Calculated results with some random noise added

When a S-on-O substitution adjacent to a C-on-Si substitution in α-quartz SiO2 is calculated with approximate hybrid DFT (HSE06) (remark: C_Si–S_O can rearrange into a lower defect), the pair binding energy (energy cost of separating the pair) for (C_Si–S_O)⁰ from C_Si⁰ + S_O⁰ is 1.22 eV.
When a vacant N site adjacent to a Hf-on-Al substitution in AlN is calculated with approximate hybrid DFT (HSE06), the pair binding energy (energy cost of separating the pair) for (Hf_Al–Va_N)⁺¹ from Hf_Al⁺¹ + Va_N⁰ is 1.28 eV.
When As on Si's site next to Sn on Ge's site in zinc-blende SiGe (F-43m) (an ordered alloy) is calculated with approximate hybrid DFT (HSE06) (remark: As_Si–Sn_Ge(+1) can rearrange into a lower defect; Sn_Ge(0) can rearrange into a lower defect), the pair binding energy (energy cost of separating the pair) for (As_Si–Sn_Ge)⁺¹ from As_Si⁺¹ + Sn_Ge⁰ is -0.12 eV.
We ran approximate hybrid DFT (HSE06) on a C-on-N substitution adjacent to a C-on-B substitution in cubic BN and found that its pair binding energy (energy cost of separating the pair) for EF = Ev + Eg/2 is 2.45 eV.
We ran approximate hybrid DFT (HSE06) on the H interstitial adjacent to a Sr-on-Hf substitution in baddeleyite-type HfO2 (remark: the host may rearrange around Sr_Hf(0)) and found that its pair binding energy (energy cost of separating the pair) for neutral pair from neutral constituents is 4.99 eV.
When Sb at a substitutional site adjacent to P at a substitutional site in Si is calculated with approximate hybrid DFT (HSE06), the pair binding energy (energy cost of separating the pair) for (P_Si–Sb_Si)⁰ from P_Si⁺¹ + Sb_Si⁺¹ + 2 e⁻ is -0.13 eV.
We ran approximate hybrid DFT (HSE06) on an O-on-C substitution adjacent to a N-on-C substitution in 3C-SiC and found that its pair binding energy (energy cost of separating the pair) for EF = Ev + Eg/2 is -0.91 eV.
When a Si-on-Al substitution adjacent to a C-on-Al substitution in alpha-Al2O3 is calculated with approximate hybrid DFT (HSE06) (remark: C_Al–Si_Al(-4) can rearrange into a lower defect; C_Al–Si_Al(-4) has rearranged away from the named sites; the host may rearrange around C_Al–Si_Al(-4); C_Al–Si_Al(-4) may not be converged; the host may rearrange around C_Al(-3)), the pair binding energy (energy cost of separating the pair) for (C_Al–Si_Al)⁻⁴ from C_Al⁻³ + Si_Al⁻¹ is 2.96 eV.
We ran approximate hybrid DFT (HSE06) on C on O's site next to Ti on Zr's site in monoclinic ZrO2 (P21/c) (remark: the host may rearrange around C_O–Ti_Zr(+6); C_O–Ti_Zr(+6) may not be converged; C_O(+6) may not be converged) and found that its pair binding energy (energy cost of separating the pair) for (C_O–Ti_Zr)⁺⁶ from C_O⁺⁶ + Ti_Zr⁰ is 0.81 eV.
When the H interstitial adjacent to a vacant La site in rhombohedral LaAlO3 (R-3c, #167) is calculated with approximate hybrid DFT (HSE06) (remark: the host may rearrange around v_La–H_i(0)), the pair binding energy (energy cost of separating the pair) for neutral pair from neutral constituents is 6.19 eV.
We ran approximate hybrid DFT (HSE06) on La on Sr's site next to Na on Sr's site in tetragonal SrTiO3 (I4/mcm) (remark: sensitive to the host's soft mode; the perfect host can distort, which the reference lacks) and found that its pair binding energy (energy cost of separating the pair) for n-type limit, EF = Ec is -0.13 eV.
When a vacant N site adjacent to a C-on-Si substitution in β-Si3N4 (P63/m, #176) is calculated with approximate hybrid DFT (HSE06) (remark: C_Si–v_N can rearrange into a lower defect), the pair binding energy (energy cost of separating the pair) for (C_Si–Va_N)⁺³ from C_Si⁰ + Va_N⁺³ is 3.06 eV.